Estimated by a model fitted to DFT

Task: estimate the estimated hybrid DFT (HSE06) result for the bromine-scandium pair (Br_O–Sc_Ge) in alpha-quartz GeO₂.
Answer: binding energy E_b (isolated defects minus complex) for neutral pair from neutral constituents 4.72 eV

Task: estimate the ML-estimated hybrid DFT (HSE06) result for Mo on Hf's site next to interstitial Mn in monoclinic HfO2 in P21/c.
Answer: binding energy E_b (isolated defects minus complex) for Mo_Hf (q = 0) + Mnᵢ (q = +1) → (Mo_Hf–Mnᵢ) (q = +1) 0.62 eV